Properties predicted by machine learning for known or invented materials:

Crystal  Space group  Functional  Result
Rh6PtP  Cmmm  ML-r²SCAN  ε″ (interband, 5 eV) 6.23
MgCdBr4O12  P212121  ML-r2SCAN+rVV10  c-axis hole effective mass 10.2 mₑ